# Properties predicted by machine learning for possibly hypothetical materials (not calculations)

ML-r²SCAN+rVV10 gives Sc2ZnAsSe2S (P1, #1) a ΔE_f of -1.46 eV per atom.